| compound | method | remark | Young's modulus (Y) [GPa] |
|---|---|---|---|
| amorphous silicon aluminum oxynitride (Si0.66Al0.34O1.032N0.532) | ML-r²SCAN+rVV10 | a learned potential made the glass | 147 |